Estimates from a network trained on simulations for known or invented materials:

Formula  Symmetry  System  Method  Remark  Ionization potential (IP) [eV]
BaPdSc2O6 (11-22) surface  P312  -  ML-r²SCAN  -  4.9
Ba2LuZrHO5 (109) surface  I4mm  -  ML-r²SCAN  -  4.9
MgRh2O4 (111) surface  Fd-3m  -  ML-r2SCAN+rVV10  -  3.6
Y4Te3H13C18N5  P21/c  (10-2) surface  ML-r²SCAN  -  5.1
SbF5 (310) surface  I4/m  -  ML-r2SCAN+rVV10  -  10.3
K4SO5 (100) surface  P4_2/mnm  -  ML-r²SCAN  -  3.0
KB3Se5  Pna21  (110) surface  ML-r²SCAN  -  4.8
TlAlF6  R-3  (01-12) surface  ML-r2SCAN+rVV10  -  10.1
SnO2 (01-12) surface  P-3m1  -  ML-r2SCAN+rVV10  -  7.6
RbBiO2 (10-14) surface  R-3m  -  ML-r²SCAN  -  3.6
Sc3MnSeO7 (113) surface  Fmmm  -  ML-r²SCAN  -  5.4
Tl2K2ZrS4 (010) surface  C222  -  ML-r2SCAN+rVV10  -  4.7
BiZnAlSe4 (100) surface  P4/nnc  -  ML-r²SCAN  -  6.2
CoBiO3 (11-20) surface  R3c  -  ML-r²SCAN  -  5.8
Ti11SnO24 (10-11) surface  P-31m  -  ML-r²SCAN  -  7.6
MnC2O4 (101) surface  P2_1/c  -  ML-r2SCAN+U  -  6.6
GeSiS4 (100) surface  I-4  -  ML-r2SCAN+rVV10  -  6.3
BiMnPO5  C2/c  (100) surface  ML-r²SCAN  -  5.1
CsHTeOF4 (0001) surface  P-31m  -  ML-r2SCAN+rVV10  -  6.7
SrCu3O4 (001) surface  Cmmm  -  ML-r2SCAN+U+rVV10  -  2.4
Dy2MgS4  Fd-3m  (311) surface  ML-r²SCAN  4f levels left out  5.4
YNHBr (0001) surface  R-3m  -  ML-r2SCAN+D4  -  6.8
Mg2TbSbO6  P21/c  (111) surface  ML-r²SCAN  4f levels left out  6.3
SrMg2AsN (10-12) surface  P-6m2  -  ML-r²SCAN  -  3.0
BiMgTe2I (100) surface  C2/m  -  ML-r2SCAN+D4  -  5.7
Be2Al3BS8 (13-1) surface  C2  -  ML-r2SCAN+rVV10  -  6.3
Ta2V7CdNiF28  P-1  (-111) surface  ML-r2SCAN+U  -  4.6
CdV2O6 (010) surface  Pbam  -  ML-r²SCAN  -  8.0
BiGa2S4  Imm2  (010) surface  ML-r2SCAN+rVV10  -  6.3
MgGeO3  R3c  (11-20) surface  ML-r2SCAN+rVV10  -  7.5
Ba3ScBi3  C2/m  (10-1) surface  ML-r²SCAN  -  3.4
BaPmO2Cl (130) surface  Cmcm  -  ML-r²SCAN  4f levels left out  4.4